Surrogate-model predictions

Crystal & Symmetry & Case & Method & Remark & Result \\
\hline
monoclinic hafnium oxide & P21/c & nearest-neighbor B_Hf–C_i pair & estimated HSE06 & shallow levels aren't counted & (3-/-) charge transition level above the VBM 4.14 eV \\
4H-silicon carbide & P63mc & nearest-neighbor As_Si–K_i pair & ML-predicted HSE06 & - & complex binding energy (energy released on pairing) for EF at midgap -0.44 eV \\